Learned estimates of DFT results for materials that may not exist (not first-principles results).

With ML-HSE06, we obtain for the F vacancy in In₇PtSe₇F₁₁ [P2/c] (remark: further charges may be stable) a trap depth E_c − E_t (+/0) of 0.5 eV.
With ML-HSE06, we obtain for a N substitutional on O in barium silver oxide BaAg₂O₂ [I4₁/amd] (remark: further charges may be stable) a trap depth E_c − E_t (+/0) of 2.5 eV.